The tabulated ML-estimated band gap of B$_{2}$Ga$_{2}$Na$_{2}$Se$_{7}$ is 2.8 eV.
The tabulated ML-estimated band gap of P4/mbm KHgH3 is 3.1 eV.
The tabulated ML-estimated band gap of SbTeAsSe2 is 0.52 eV.
The tabulated ML-estimated band gap of P2$_{1}$/c FeOP is 0.59 eV.
The tabulated ML-estimated band gap of Rb2Pr2Ga2S5O14 is 5.3 eV.
The tabulated ML-estimated band gap of AgCr$_{5}$Se$_{8}$ is 0.02 eV.